Estimates for ideal, clean interfaces

crystal, theory, remark, result
Gd3BiO3(20-1) (C2/m)/YSF(0001) (P6_3/mmc) stack, surrogate r2SCAN+rVV10, -, work of interfacial separation 1.62 J/m²
In4Te3(010) (Pnnm)/CuInTe2(110) (I-42d) stack, surrogate r2SCAN+rVV10, -, work of interfacial separation 0.38 J/m²
Pm-3m Pd3Sn(100) on Pm-3m SrMg(110), surrogate r2SCAN+rVV10, -, work of interfacial separation 2.83 J/m²
YZn(100) (Pm-3m)/Ti5Al2C3(0001) (R-3m) stack, surrogate r2SCAN+rVV10, -, work of interfacial separation 3.43 J/m²
Ta2B(001) (I4/mcm)/Co2MnSi(110) (Fm-3m) stack, surrogate r2SCAN+rVV10, -, work of interfacial separation 4.71 J/m²
NaI(100) (Fm-3m)/HfS2(0001) (P-3m1) stack, surrogate r2SCAN+rVV10, -, work of interfacial separation 0.21 J/m²
LaAlO3(10-14) (R-3c)/ZrO2(110) (Pca2_1) stack, surrogate r2SCAN+rVV10, -, work of interfacial separation 2.49 J/m²
HfO2(001) (P4_2/nmc)/RbHoO2(10-14) (R-3m) stack, surrogate r2SCAN+rVV10, -, work of interfacial separation 1.05 J/m²
Ti2O(01-11) (P-3m1)/Ta3B2(100) (P4/mbm) stack, surrogate r2SCAN+rVV10, -, work of interfacial separation 3.72 J/m²
Pbcn W2C(111) on P42/mnm MoO2(001), surrogate r2SCAN+rVV10, -, work of interfacial separation 2.96 J/m²
LaPd3(111) (Pm-3m)/PdTe2(0001) (P-3m1) stack, surrogate r2SCAN+rVV10, -, work of interfacial separation 1.82 J/m²
Nd(0001) (P6_3/mmc)/HfSi(110) (Pnma) stack, surrogate r2SCAN+rVV10, -, work of interfacial separation 2.42 J/m²
BeO(11-20) (P6_3mc)/BaMg2Sb2(10-11) (P-3m1) stack, surrogate r2SCAN+rVV10, -, work of interfacial separation 0.37 J/m²
Cmmm Nb5B6(010) on Pm-3m TbZn(100), surrogate r2SCAN+rVV10, -, work of interfacial separation 3.74 J/m²
Cmcm ZrTe5(010) on Fm-3m Na2Se(111), surrogate r2SCAN+rVV10, this method failed a lab check: work of separation, work of interfacial separation 0.23 J/m²
RbHoSe2(0001) (R-3m)/SnSe(100) (Pnma) stack, surrogate r2SCAN+rVV10, -, work of interfacial separation 0.24 J/m²
P6322 BaAl2O4(0001) on R-3c LaAlO3(0001), surrogate r2SCAN+rVV10, -, work of interfacial separation 1.9 J/m²
Pm-3m TiRe(110) on P42/mnm SnO2(110), surrogate r2SCAN+rVV10, this method failed a lab check: work of separation, work of interfacial separation 3.07 J/m²
Ni(100) (Fm-3m)/CsF(100) (Fm-3m) stack, surrogate r2SCAN+rVV10, this method failed a lab check: work of separation, work of interfacial separation 0.34 J/m²
AuZn(110) (Pm-3m)/Co2MnGa(110) (Fm-3m) stack, surrogate r2SCAN+rVV10, -, work of interfacial separation 3.1 J/m²
Hf(10-11) (P6_3/mmc)/Co(0001) (P6_3/mmc) stack, surrogate r2SCAN+rVV10, -, work of interfacial separation 4.39 J/m²
Zn(0001) deposited on wurtzite-structured AlN(10−10), surrogate r2SCAN+rVV10, this method failed its lab check, work of separation (WoS) 1.5 J/m²
Fm-3m CoSi2(111) on P-3m1 HfTe2(0001), surrogate r2SCAN+rVV10, -, work of interfacial separation 0.51 J/m²
VTc(110) (Pm-3m)/LaInO3(001) (Pnma) stack, surrogate r2SCAN+rVV10, this method failed a lab check: work of separation, work of interfacial separation 2.98 J/m²
In(001) (I4/mmm)/CuNbO3(110) (C2/m) stack, surrogate r2SCAN+rVV10, this method failed a lab check: work of separation, work of interfacial separation 0.59 J/m²
TaN(10-10) (P-6m2)/TaB(111) (Cmcm) stack, surrogate r2SCAN+rVV10, -, work of interfacial separation 3.12 J/m²
Mo3Ga(100) (Pm-3n)/Tl2PtCl6(100) (Fm-3m) stack, surrogate r2SCAN+rVV10, this method failed a lab check: work of separation, work of interfacial separation 1.83 J/m²
In(101) (I4/mmm)/Bi2Te3(0001) (R-3m) stack, surrogate r2SCAN+rVV10, this method failed a lab check: work of separation, work of interfacial separation 0.42 J/m²
RbCl(110) (Fm-3m)/GeSe(100) (Pnma) stack, surrogate r2SCAN+rVV10, -, work of interfacial separation 0.23 J/m²
CaPdF6(01-12) (R-3)/Si3N4(10-10) (P31c) stack, surrogate r2SCAN+rVV10, -, work of interfacial separation 2.14 J/m²
RhSi(100) (P2_13)/CuS(0001) (P6_3/mmc) stack, surrogate r2SCAN+rVV10, -, work of interfacial separation 1.64 J/m²
TaN(11-20) (P-6m2)/ThN(100) (Fm-3m) stack, surrogate r2SCAN+rVV10, -, work of interfacial separation 2.46 J/m²